Properties predicted by machine learning for real and hypothetical materials

Na3PSe3S [R3c], Ni substitutional on Na (Ni_Na) | ML-r2SCAN+rVV10 with HSE06 band edges (remark: further charges may be stable) | E_CBM - E(+1/0) 1.58 eV
InAl7N8 [Cm], Si on Al's site | ML-DD-RSH-CAM (remark: further charges may be stable) | E_CBM - E(+1/0) 0.20 eV
Ba2CaAl2As4 [C2/m], Si substitutional on Al (Si_Al) | ML-hybrid DFT (HSE06) (remark: further charges may be stable) | E_CBM - E(+1/0) 0.00 eV
ordered InSb0.5As0.5 [I-42d], Sb antisite on the In site (Sb_In) | ML-DD-RSH-CAM (remark: further charges may be stable) | E_CBM - E(+1/0) 0.00 eV
LaNdSe3 [Pnma], Br substitutional on Se (Br_Se) | ML-r2SCAN+rVV10 with HSE06 band edges (remark: further charges may be stable; 4f levels left out) | E_CBM - E(+1/0) 0.00 eV
BiPO4 [P21/c], N substitutional on O (N_O) | ML-hybrid DFT (HSE06) (remark: further charges may be stable) | E_CBM - E(+1/0) 4.52 eV
NaScO2 [R-3m], sodium-on-scandium antisite | ML-hybrid DFT (HSE06) (remark: further charges may be stable) | E_CBM - E(+1/0) 5.27 eV
LuNbO4 [I41/a], I substitutional on O (I_O) | ML-hybrid DFT (HSE06) (remark: further charges may be stable) | E_CBM - E(+1/0) 1.39 eV
Mg3Al4C4S [R-3m], Al interstitial (Al_i) | ML-r2SCAN with HSE06 band edges (remark: further charges may be stable) | E_CBM - E(+1/0) 0.03 eV
Mg3V2O8 [R-3m], Ce substitutional on vanadium (Ce_V) | ML-DD-RSH-CAM (remark: further charges may be stable) | E_CBM - E(+1/0) 4.29 eV
KTcO4 [I41/a], Nb substitutional on Tc (Nb_Tc) | ML-hybrid DFT (HSE06) (remark: further charges may be stable) | E_CBM - E(+1/0) 2.38 eV
Li2HgGeSeTe3 [Cm], Nd substitutional on Hg (Nd_Hg) | ML-r2SCAN with HSE06 band edges (remark: further charges may be stable; 4f levels left out) | E_CBM - E(+1/0) 0.05 eV
BaGe2As2 [P42mc], Te substitutional on As (Te_As) | ML-r2SCAN+rVV10 with HSE06 band edges (remark: further charges may be stable) | E_CBM - E(+1/0) 0.01 eV
AgInS2 [I-42d], interstitial H (H_i) | ML-r2SCAN with HSE06 band edges (remark: further charges may be stable) | E_CBM - E(+1/0) 0.01 eV
Sr6CaHf(BO3)6 [R-3], Nb substitutional on Hf (Nb_Hf) | ML-hybrid DFT (HSE06) (remark: further charges may be stable) | E_CBM - E(+1/0) 3.19 eV
FrHF2 [I4/mcm], H vacancy defect (Vac_H) | ML-hybrid DFT (HSE06) (remark: further charges may be stable) | E_CBM - E(+1/0) 6.88 eV